Task: estimate the ML-r2SCAN shifted to the HSE06 gap result for Bi2Ba4S9C (Cc).
Answer: n at 589 nm 2.62

Q: What does ML-r2SCAN meta-GGA give for Zr2ScCsN4 (P63/mmc) (for T = 300 K)?
A: The median velocity of the phonons responsible for heat conduction is 3.30 km s⁻¹.

Q: What does ML-r2SCAN+U+rVV10 give for TiNaF5 (C2/c)?
A: The predicted lowest direct bandgap is 4.75 eV.

Task: estimate the ML-r2SCAN shifted to the HSE06 gap result for AlO2 (C2/m).
Answer: predicted absorption onset energy minus bandgap 0.301 eV

Task: estimate the ML-r2SCAN meta-GGA result for Fe5AgMg2 (Cmcm).
Answer: mass density 6.14 g/cc

Task: estimate the ML-r2SCAN+rVV10 result for Cs2SeHCl (P21/m).
Answer: hole effective mass along the c axis 5.1 mₑ

Task: estimate the ML-HSE06 + SOC result for an InxGa1−xSb (x = 0.5)/MgSe1−xTex (x = 0.25) heterostructure on a (001) Hg0.625Mg0.375S substrate.
Answer: predicted band gap of MgSe0.75Te0.25 2.72 eV

Q: What does ML-r2SCAN+U+rVV10 and HSE06 give for FeB2F8 (P-1)?
A: The ionic dielectric constant ε_ion is 2.00.